# Surrogate-model predictions for materials that may not exist (not simulated directly)

Q: What does ML-hybrid DFT (HSE06) give for nitrogen substituting for sulfur (NS) in ordered CuIn₀.₅Al₀.₅S₂ [I4̄2m, no. 121] (remark: further charges may be stable)?
A: The acceptor ionization energy (-/0) is 0.7 eV.

Task: estimate the ML-hybrid DFT (HSE06) result for P on S's site in K3Er2RhS6 [C2/m] (remark: further charges may be stable; 4f levels left out).
Answer: acceptor ionization energy (-/0) 1.2 eV

Task: estimate the ML-r2SCAN with HSE06 band edges result for a hydrogen vacancy (VH) in C₆H₁₅CdN₉O₃ [Cc, no. 9] (remark: further charges may be stable).
Answer: acceptor ionization energy (-/0) 3.9 eV

Q: What does ML-r2SCAN+rVV10 with HSE06 band edges give for silicon substituting for arsenic (SiAs) in arsenic telluride [C2/m, no. 12] (remark: further charges may be stable)?
A: The acceptor ionization energy (-/0) is 0.4 eV.

Q: What does ML-hybrid DFT (HSE06) give for niobium substituting for zirconium (NbZr) in Zr₃O₃N₂ [Cm, no. 8] (remark: further charges may be stable)?
A: The acceptor ionization energy (-/0) is 3.4 eV.

Q: What does ML-r2SCAN+rVV10 with HSE06 band edges give for As on S's site in As2S3 [P21/c] (remark: further charges may be stable)?
A: The acceptor ionization energy (-/0) is 1.4 eV.

Task: estimate the ML-hybrid DFT (HSE06) result for nitrogen substituting for oxygen (NO) in zirconia [P2₁/c, no. 14] (remark: further charges may be stable).
Answer: acceptor ionization energy (-/0) 2.0 eV

Q: What does ML-DD-RSH-CAM give for a sulfur-on-aluminum antisite (SAl) in Na₂Al₂SiS₆ [Cc, no. 9] (remark: further charges may be stable)?
A: The acceptor ionization energy (-/0) is 2.2 eV.

Task: estimate the ML-hybrid DFT (HSE06) result for oxygen substituting for chlorine (OCl) in Suzuki phase Na₆CdCl₈ (remark: further charges may be stable).
Answer: acceptor ionization energy (-/0) 2.7 eV

Q: What does ML-r2SCAN+rVV10 with HSE06 band edges give for magnesium substituting for yttrium (MgY) in YCuTe₂ [P3m1, no. 156] (remark: further charges may be stable)?
A: The acceptor ionization energy (-/0) is 0.0 eV.

Task: estimate the ML-hybrid DFT (HSE06) result for Se on P's site in Be2GeSiP4 [I-4] (remark: further charges may be stable).
Answer: acceptor ionization energy (-/0) 1.9 eV

Q: What does ML-r2SCAN with HSE06 band edges give for Rh on Mg's site in SrMgSbF [P4/nmm] (remark: further charges may be stable)?
A: The acceptor ionization energy (-/0) is 0.8 eV.